Crystal; Space group; Method; ρλ product along the best axis [×10⁻¹⁶ Ω m²]
Sc2SbS; R3m; ML-DFT (r2SCAN); 15
Sc8Ga2Ag; C2/m; ML-DFT (r2SCAN); 31